Mg3Be2Zn3S8 (magnesium beryllium zinc sulfide) (P-43m, No. 215); ML-DFT-r2SCAN; isotope-pure κph at T = 300 K, averaged over directions (BTE, r2SCAN): 14.8 W/mK